# Machine-learning estimates for possibly hypothetical materials (not calculations)

monoclinic CaY₃Mn₄O₁₂ [Pm, no. 6] by ML-r²SCAN+U (remark: without LO-TO splitting) -> highest phonon wavenumber at q = 0 (without LO–TO splitting) 604 1/cm
rhombohedral Cs₄Zr₃Se₆ [R3̄m, no. 166], (0001)-oriented surface by ML-r²SCAN+rVV10 -> surface energy γ 0.21 J m⁻²
monoclinic manganese disilicide [C2/m, no. 12], (101)-oriented surface by an ML model of the study of adsorption in HSE06+D4 (starting from r²SCAN's structures) -> E_ads of H₂O (HSE06+D4) -0.59 eV
NbIr/InAlAs₂(001) by ML-r²SCAN with HSE06 band edges (remark: this method failed a lab check) -> Schottky barrier to the conduction band 0.53 eV